# Learned estimates of DFT results (not simulated directly)

Formula	Space group	Theory	Predicted E_gap with SO coupling [eV]
Ni4IrIn	P4/mmm	ML-r2SCAN meta-GGA	0.00